Q: What does ML-r2SCAN+rVV10 with HSE06 band edges give for KHoS2 (10-14) on a Pb2ZrTiO6 (110) [perovskite (100)] substrate (remark: 4f levels left out)?
A: The valence band offset Ev(KHoS2) − Ev(Pb2ZrTiO6) is 1.07 eV.

Q: What does ML-r2SCAN+rVV10 give for the BaMg2Sb2 (10-11)/Pd4S (001) interface (remark: this method failed a lab check)?
A: The ideal work of separation is 2.36 J/m^2.

Q: What does ML-r²SCAN give for the (321) facet of GaSi28C3 [No. 217]?
A: The E_vac − EF is 4.75 eV.

Q: What does ML-r2SCAN+rVV10 give for the (01-12) facet of BBa3Bi8 [No. 148]?
A: The E_vac − EF is 3.47 eV.

Q: What does ML-r²SCAN give for PrPaAl6 [P-6m2]?
A: The elastic shear modulus is 46.5 GPa.

Task: estimate the ML-r²SCAN result for Ra2O2(O2) [No. 71] (remark: without LO-TO splitting).
Answer: ω_max(Γ) 893 1/cm

Task: estimate the ML-r2SCAN+rVV10 result for BL Pt5InI2 (remark: this method failed a lab check).
Answer: W_sep 0.421 J/m^2

Task: estimate the ML-r²SCAN result for the IrO2–AlN (10-10) interface.
Answer: specific interfacial energy -1.46 J/m^2

Q: What does ML-r2SCAN+rVV10 give for Mo3OsIr3 [No. 176]?
A: The free-carrier plasma frequency is 4.37 eV.

Task: estimate the ML-r2SCAN+rVV10 result for the (0001) surface of ThMg5GaN4 [P-6m2].
Answer: surface energy 1.03 J/m^2

Task: estimate the ML-r²SCAN result for the (001) facet of Li4Mn2Zn2PbF14 [No. 8] (from the bulk band edges).
Answer: valence band maximum below the vacuum level 5.81 eV

Task: estimate the ML-r2SCAN+rVV10 result for PbF2 [No. 139].
Answer: estimated band-gap energy 4.33 eV

Task: estimate the ML-r2SCAN and r2SCAN+rVV10 result for HgZn2Se3 [No. 9].
Answer: ε(0) 13.0

Q: What does ML-r²SCAN give for CsYO2 [No. 166]?
A: The ε(0) is 17.6.

Task: estimate the ML-r²SCAN result for the (110) facet of Zn4Si3Ge6As8W3 [No. 63].
Answer: E_vac − EF 4.74 eV

Task: estimate the ML-r²SCAN result for CaLa3Mg3Sn3 [No. 189].
Answer: ΔEf -0.64 eV atom⁻¹

Q: What does ML-r2SCAN+rVV10 with HSE06 band edges give for monolayer MoSSe (S side down) on VS2 (remark: this method failed a lab check)?
A: The n-SBH is 1.11 eV.

Task: estimate the ML-r2SCAN+rVV10 result for the (101) facet of AgGaGeSe4 [No. 82] (from the bulk band edges).
Answer: valence band maximum below the vacuum level 5.89 eV

Task: estimate the ML-r2SCANh result for Ra3ZnTiWO9 [No. 186].
Answer: high-frequency relative permittivity 4.23

Q: What does ML-r2SCAN+rVV10 give for monolayer WSe2 on Sb(0001)?
A: The unrelaxed W_sep is 0.26 J/m^2.

Q: What does ML-r2SCAN on a learned potential's paths give for V_C migration in Sc3CP [No. 63] (path: the easiest)?
A: The activation energy for migration is 2.74 eV.

Task: estimate the ML-r2SCAN+rVV10 result for amorphous HfO2–Al2O3–SiO2–Nb2O5 (58.5 mol% HfO2, 14.6 mol% Al2O3, 19.5 mol% SiO2, 7.3 mol% Nb2O5) (remark: a learned potential made the glass).
Answer: ρ 6.36 g/cm³

Q: What does ML-r2SCAN+rVV10 give for amorphous Ge27Sb16Se28Te29 (remark: a learned potential made the glass)?
A: The formation energy relative to the pure elements is -0.06 eV atom⁻¹.

Q: What does ML-r2SCAN+rVV10 with HSE06 band edges give for Pa (110) deposited on GaPO4 (0001) (remark: this method failed a lab check)?
A: The n-SBH is 1.49 eV.